# A fitted model's guesses (not simulated directly)

[ML-HSE06 with spin-orbit coupling] CsHgTe (C2/m): estimated band gap = 1.2 eV
[ML-r²SCAN+rVV10] Yb3ScTe4H8O16 (P-421m): estimated band gap = 0.4 eV
[ML-r²SCAN+rVV10] orthorhombic Ba2MgSnTe5 (Cmc21): shear modulus = 13 GPa
[ML-r²SCAN with HSE06 band edges] cubic Ag3NbS4 (P-43m), point defect V_{S} (remark: further charges may be stable): transition level above valence band (+1/0) = 0.1 eV
[ML-r²SCAN] cubic AlBr3 (Pm-3m), (1 1 0) surface: ionization potential = 7.6 eV
[ML-r²SCAN] CePu2O6 (P-3m1): electron effective mass = 7 m_e
[ML-HSE] a-Al27.6Y16.9O33.3N22.2 (remark: a learned potential made the glass): estimated gap with tail states = 3.7 eV
[ML-r²SCAN] SrLuO2 (P4mm): shear modulus = 52 GPa
[ML-r²SCAN+rVV10] HfSiO4 (100) [I41/amd] on an AlInP2 (100) [P-4m2] [zincblende (110)] substrate (remark: this method failed a lab check): work of separation = 1.2 J/m²
[ML-r²SCAN] SnTaF7 (P21/m): hole mass = 3 m_e
[ML-r²SCAN] monoclinic Cs3NaRe2N6 (Cc): formation energy = -0.4 eV/atom
[ML-r²SCAN+rVV10 with HSE06 band edges] hexagonal Rb2Se2 (P-62m), point defect P_{Se}, at the chemical potential limit most favorable to the defect (remark: further charges may be stable): formation energy with Fermi level in mid gap = 2.5 eV
[ML-GW (G0W0@r²SCAN)] Be2As2O7 (C2/c): estimated band gap = 7.1 eV
[ML-r²SCAN] monoclinic AgTlS2 (C2/c), (1 0 0) surface: adsorption energy of O by r2SCAN = 2.1 eV
[ML-r²SCAN+rVV10] orthorhombic NaAgCdAl2Te5 (C222): estimated band gap = 1.6 eV
[ML-r²SCAN+rVV10] Mg (0001) deposited on C40-type NbSi2 (11−21) (remark: this method failed a lab check): work of separation = 1.9 J/m²
[ML-r²SCAN+rVV10] Tl (10-10)/monolayer ZrS3 junction: unrelaxed work of separation = 0.4 J/m²
[ML-r²SCAN+rVV10] K(110) on SrVO3(110) (cubic perovskite structure) (remark: this method failed a lab check): work of separation = 0.9 J/m²
[ML-r²SCAN with HSE06 band edges] monoclinic K2Ca6Si4O15 (P2/c), point defect Al_{Si} (remark: further charges may be stable): transition level above valence band (0/-1) = 1.2 eV
[ML-r²SCAN] trigonal HfZr2N3 (P-3m1), point defect V_{N}×, N-rich growth conditions: formation energy = 3.3 eV
[ML-RPBE] hexagonal SrAuBi (P63mc), (10-10) surface: work function = 2.6 eV
[ML-r²SCAN+rVV10 with HSE06 band edges] InGaP2 (112) [P-4m2] [zincblende (110)] on Sr4P2O (101) [I4/mmm]: valence offset (film less substrate) = -0.1 eV
[ML-r²SCAN+rVV10] a-Hf29.2Y7.8O49.2N13.9 (remark: a learned potential made the glass): density = 8.8 g/cm³
[ML-r²SCAN] Ni in Mo at 900 K: free energy of segregation to grain boundaries = -1.2 eV
[ML-r²SCAN] tetragonal La3MoN5 (I4/mcm): electron effective mass = 1.1 m_e
[ML-r²SCAN] monoclinic Mn2ZrSe4 (Cm) (remark: without LO-TO splitting): highest zone-center phonon = 248 cm-1
[ML-r²SCAN] monoclinic SrHfZrTiO6 (Cm): electronic permittivity = 6.3
[ML-r²SCAN with HSE06 band edges] KCoO4 (I41/a), O vacancy, in the growth that favours it most (remark: further charges may be stable): formation energy with Fermi level in mid gap = 0.7 eV
[ML-r²SCAN] trigonal MgRh3Ga2 (P-3m1): plasma frequency = 4.8 eV
[ML-r²SCAN] monoclinic AlAg2GeS5 (Cm), point defect V_{Ag}×, Ag-rich growth conditions: formation energy = 1.0 eV
[ML-r²SCAN] trigonal AcSnRuO6 (P-31c), (2-1-16) surface, from the bulk band edges: ionization potential = 6.0 eV
[ML-r²SCAN] crystalline HfMoN2 gate electrode on a-Al2O3 (remark: a learned potential made the glass): unrelaxed work of separation = 1.9 J/m²